Neural-network predictions for known or invented materials (not first-principles results)

ML-r²SCAN+rVV10 with HSE06 band edges run on Hf7Se3BrN7 [#65], Eu_Hf, defect formation energy minimized over growth conditions (remark: further charges may be stable) finished: formation energy with Fermi level in mid gap = 1.68 eV
ML-r2SCAN run on La15Ta2Nb3N20 [#221] finished: mean linear thermal expansion at 300 K = 8.6 ppm/K